ML estimates for materials that may not exist

Cd2Ge2As3P (space group C2), (100) surface, from the bulk band edges by ML-DFT-HSE06 => ionisation energy 5.30 eV
CaAl₂O₄ (monocalcium aluminate) (space group Fd3̄m, #227), (100) facet, from the bulk band edges by ML-DFT-r2SCAN => ionisation energy 5.65 eV
Bi₂AcO₄I(001) (space group P4/mmm, #123), from the bulk band edges by ML-DFT-HSE06 => ionisation energy 7.09 eV
CsH (cesium hydride) (space group Fm3̄m, #225), (210) facet, from the bulk band edges by ML-DFT-r2SCAN => ionisation energy 3.27 eV